Estimated by a model fitted to DFT

Crystal & Method & Remark & Separation work [J/m^2] \\
\hline
Pmmn RuB2(100) on Pnma ZrPtGe(001) & estimated r2SCAN+rVV10 & - & 3.81 \\
orthorhombic HfSi(001)/cubic ScPt3(100) interface & estimated r2SCAN+rVV10 & - & 3.98 \\
orthorhombic CuTe(001)/trigonal Ni2In3(10-10) interface & estimated r2SCAN+rVV10 & - & 0.89 \\
P6/mmm ScB2(10-11) on Cmcm ScSi(111) & estimated r2SCAN+rVV10 & - & 2.77 \\
P63/mmc ZrNi3(0001) on P-3m1 MgCl2(0001) & estimated r2SCAN+rVV10 & this method failed a lab check: work of separation & 0.36 \\
cubic CoGa(110)/orthorhombic LaAsTe(001) interface & estimated r2SCAN+rVV10 & this method failed a lab check: work of separation & 1.4 \\
tetragonal FePt(001)/tetragonal FeGa3(001) interface & estimated r2SCAN+rVV10 & this method failed a lab check: work of separation & 3.68 \\
orthorhombic Cr3C2(100)/hexagonal LaGa2(10-11) interface & estimated r2SCAN+rVV10 & - & 2.97 \\
cubic AcH2(111)/hexagonal Mg(0001) interface & estimated r2SCAN+rVV10 & - & 1.09 \\
Cu3Au-type HfIr3(100)/tetragonal Mo2N(101) interface & estimated r2SCAN+rVV10 & - & 5.73 \\
matlockite-type BaHCl(001)/hexagonal BeO(10-10) interface & estimated r2SCAN+rVV10 & - & 0.81 \\
face-centered cubic Al(100)/cubic Ti2C(100) interface & estimated r2SCAN+rVV10 & - & 2.77 \\
cubic ThN(100)/tetragonal Zr3Ge(100) interface & estimated r2SCAN+rVV10 & - & 2.34 \\
tetragonal FeNi(100)/tetragonal Cu2ZnGeS4(110) interface & estimated r2SCAN+rVV10 & this method failed a lab check: work of separation & 1.9 \\
cubic BaMoO3(100)/bct In(101) interface & estimated r2SCAN+rVV10 & - & 1.13 \\
orthorhombic CaAg(010)/tetragonal YPO4(110) interface & estimated r2SCAN+rVV10 & this method failed a lab check: work of separation & 0.92 \\